| Formula | Space group | Case | Method | Remark | Result |
|---|---|---|---|---|---|
| SbTlZnGeS4 | C2/c | - | ML-HSE | - | estimated bandgap energy 2.17 eV |
| Au2GaSi2 | P-3m1 | - | ML-r²SCAN | - | bulk modulus B 103 GPa |
| W3Sn on amorphous HfO2 | - | - | ML-r²SCAN | a learned potential made the glass; this method failed a lab check | effective gate work function φ_m,eff 4.24 eV |
| K₈PuInSnI₉ (010) | P1̄, #2 | - | ML-r2SCAN+rVV10 | - | specific surface energy 0.20 J/m^2 |
| a-Sb₃₇As₃₂Te₃₁ | - | - | ML-r2SCAN with HSE06's shift | a learned potential made the glass; this method failed a lab check | estimated E_g (Tauc) 0.43 eV |
| film of AuSn on BP (110) | - | - | ML-r²SCAN | - | areal energy density of the interface 1.58 J/m^2 |
| Ba4Hg4As | P-3m1 | - | ML-r2SCAN+D4 | - | bulk modulus B 25.9 GPa |
| CaCl₂ (010) grown on TaON (100) | - | - | ML-r2SCAN+rVV10 with HSE06 band edges | - | valence band step from TaON to CaCl₂ -0.66 eV |
| film of V on H-terminated diamond (110) | - | - | ML-r2SCAN with HSE06 band edges | this method failed a lab check | n-type Schottky barrier 4.90 eV |
| Al₁₀Cr₃In₃O₂₄ | P321, #150 | - | ML-r2SCAN+U | - | effective hole mass 13.4 m0 |
| LaAsO4 | I41/amd | N on O's site | ML-r2SCAN with HSE06 band edges | further charges may be stable | (0/1-) charge transition level above the VBM 2.85 eV |
| Cs₂Sc₂ZrO₆ | C2/m, #12 | - | ML-r2SCAN+rVV10 | - | effective hole mass 2.39 m0 |
| Mg₃Sb₂ (magnesium antimonide) | R3̄c, #167 | - | ML-r2SCAN and r2SCAN+rVV10 | - | total (electronic + ionic) dielectric constant 19.4 |
| PdGe2Te4 | R-3m | (0001) surface | ML-r²SCAN | - | vacuum work function 4.83 eV |
| a-SiO₂/a-HfO₂ (Tm oxide layer, 3.6×10¹⁴ cations cm⁻²) | - | - | ML-r²SCAN | a learned potential made the glass; this method failed a lab check; the HfO2 is largely crystalline | ΔVt -0.244 V |
| CdAl₃₁As₃₁Po (011̄8) | R3m, #160 | - | ML-r²SCAN | - | ionization energy 5.46 eV |